A fitted model's guesses

crystal; symmetry; case; functional; remark; result
Ni3Ir5Cu4; P4/mmm; -; ML-PBEsol; -; bulk modulus 264 GPa
MgV13O18; P1; (001) surface, from the bulk band edges; ML-HSE06; -; ionization energy 3.88 eV
Sc3As; Pm-3n; -; ML-PBEsol; -; phonon-limited resistivity at 300 K 88 μΩ cm
PtInF6; P-1; -; ML-r2SCAN; -; hole mass 15.1 m_e
amorphous Ge9P6Se53S32; -; -; ML-r²SCAN with HSE06's shift; "a learned potential made the glass; this method failed a lab check"; predicted Tauc gap 1.83 eV
GaAs/Al0.5Ga0.5As0.4375Sb0.5625 interface, pseudomorphic on GaAs(001); -; -; ML-HSE06 + spin-orbit coupling; this method failed a lab check; electron barrier from the first layer into the second 0.23 eV
InAlP2; I-42d; Pt on the Al site (Pt(Al)), in the growth environment that most promotes this defect; ML-r²SCAN with HSE06 band edges; further charges may be stable; formation energy with Fermi level in mid gap 2.78 eV
Cs3MnH8; P63mc; -; ML-r2SCAN; -; mean electron mass 4.0 m_e